# Learned estimates of DFT results

[ML-r2SCAN with HSE06 band edges] Zn₃Se₂S (Cc), substitutional Tm on the Zn site (Tm_{Zn}) (remark: further charges may be stable; 4f levels left out): (+1/0) donor level above the valence band = 2.64 eV
[ML-r2SCAN with HSE06 band edges] Ag3PS4 (Pmn21), Ni on Ag's site (remark: further charges may be stable): (+1/0) donor level above the valence band = 0.77 eV
[ML-HSE06] SrHfN₂ (R3̄m), substitutional Ho on the Sr site (Ho_{Sr}) (remark: further charges may be stable; 4f levels left out): (+1/0) donor level above the valence band = 1.14 eV
[ML-HSE06] ScAl₇N₈ (Cm), substitutional vanadium on the Al site (remark: further charges may be stable): (+1/0) donor level above the valence band = 2.29 eV
[ML-r2SCAN with HSE06 band edges] LaS2 (Pnma), Cl on S's site (remark: further charges may be stable): (+1/0) donor level above the valence band = 1.28 eV
[ML-r2SCAN with HSE06 band edges] HfNbONS₂ (P2₁), antisite N on the O sublattice (N_{O}) (remark: further charges may be stable): (+1/0) donor level above the valence band = 0.34 eV
[ML-r2SCAN with HSE06 band edges] Ca₃SiO (Imma), substitutional La on the Ca site (La_{Ca}) (remark: further charges may be stable): (+1/0) donor level above the valence band = 0.57 eV
[ML-r2SCAN with HSE06 band edges] LaCuO₂ (R3̄m), substitutional Mg on the Cu site (Mg_{Cu}) (remark: further charges may be stable): (+1/0) donor level above the valence band = 2.63 eV
[ML-HSE06] Na₂CS₃ (C2/c), native Na interstitial (Naᵢ) (remark: further charges may be stable): (+1/0) donor level above the valence band = 2.20 eV
[ML-DD-RSH-CAM] In₃AlSb₄ (P4̄3m), substitutional Si on the In site (Si_{In}) (remark: further charges may be stable): (+1/0) donor level above the valence band = 0.94 eV
[ML-r2SCAN with HSE06 band edges] CuGaO2 (R-3m), Si on Ga's site (remark: further charges may be stable): (+1/0) donor level above the valence band = 2.40 eV
[ML-DD-RSH-CAM] BeTe (P6₃mc), substitutional Cl on the Te site (Cl_{Te}) (remark: further charges may be stable): (+1/0) donor level above the valence band = 2.52 eV
[ML-HSE06] Sr2RhTaO6 (I4/m), Mo on Rh's site (remark: further charges may be stable): (+1/0) donor level above the valence band = 2.11 eV
[ML-r2SCAN with HSE06 band edges] BaAl2O4 (P63), Si on Al's site (remark: further charges may be stable): (+1/0) donor level above the valence band = 5.52 eV
[ML-HSE06] BaCd3Ge2Se9 (R-3), Sb on Se's site (remark: further charges may be stable): (+1/0) donor level above the valence band = 0.80 eV
[ML-r2SCAN with HSE06 band edges] C₈H₇BrO₂Ru (P1̄), native Br interstitial (Brᵢ) (remark: further charges may be stable): (+1/0) donor level above the valence band = 1.21 eV
[ML-r2SCAN with HSE06 band edges] BaMn₂Se₃ (Cmcm), substitutional Rh on the Mn site (Rh_{Mn}) (remark: further charges may be stable): (+1/0) donor level above the valence band = 0.56 eV
[ML-r2SCAN with HSE06 band edges] Sr₅Ta₄O₁₅ (P3̄m1), native Sr interstitial (Srᵢ) (remark: further charges may be stable): (+1/0) donor level above the valence band = 4.62 eV
[ML-HSE06] Ag₂GaInS₄ (I4̄), substitutional Sr on the Ag site (Sr_{Ag}) (remark: further charges may be stable): (+1/0) donor level above the valence band = 1.80 eV
[ML-HSE06] MnNH·NH₃ (P2₁/c), antisite N on the H sublattice (N_{H}) (remark: further charges may be stable): (+1/0) donor level above the valence band = 0.60 eV
[ML-r2SCAN with HSE06 band edges] SnB₂Te₆ (Cmce), Te vacancy defect (Vac_{Te}) (remark: further charges may be stable): (+1/0) donor level above the valence band = 0.28 eV
[ML-r2SCAN with HSE06 band edges] In₃AlO₆ (R3̄), substitutional Sn on the In site (Sn_{In}) (remark: further charges may be stable): (+1/0) donor level above the valence band = 3.31 eV
[ML-r2SCAN with HSE06 band edges] La₂S₃ (C2/m), S vacancy defect (Vac_{S}) (remark: further charges may be stable): (+1/0) donor level above the valence band = 2.55 eV
[ML-DD-RSH-CAM] V₂Pd₃S₈ (Pbam), H interstitial (Hᵢ) (remark: further charges may be stable): (+1/0) donor level above the valence band = 0.80 eV
[ML-HSE06] Sc2Se3 (Fddd), interstitial Mg (remark: further charges may be stable): (+1/0) donor level above the valence band = 1.47 eV
[ML-r2SCAN+rVV10 with HSE06 band edges] AgGaTeSe (Cc), Se vacancy (remark: further charges may be stable): (+1/0) donor level above the valence band = 0.29 eV
[ML-r2SCAN+rVV10 with HSE06 band edges] YBiSe₃ (P2₁/m), substitutional F on the Se site (F_{Se}) (remark: further charges may be stable): (+1/0) donor level above the valence band = 1.55 eV
[ML-HSE06] wurtzite-derived Mg₂PN₃, substitutional Al on the Mg site (Al_{Mg}) (remark: further charges may be stable): (+1/0) donor level above the valence band = 4.51 eV
[ML-r2SCAN with HSE06 band edges] BaFe₂O₄ (P4₂/mbc), substitutional Cl on the O site (Cl_{O}) (remark: further charges may be stable): (+1/0) donor level above the valence band = 2.89 eV
[ML-HSE06] BaTb2PdO5 (P4/mbm, No. 127), Tb on the Pd site (remark: further charges may be stable; 4f levels left out): (+1/0) donor level above the valence band = 2.84 eV
[ML-r2SCAN with HSE06 band edges] Ca₃CO₃F (Amm2), F vacancy defect (Vac_{F}) (remark: further charges may be stable): (+1/0) donor level above the valence band = 2.46 eV
[ML-r2SCAN with HSE06 band edges] GaAs (P63mc), P on As's site (remark: further charges may be stable): (+1/0) donor level above the valence band = 0.01 eV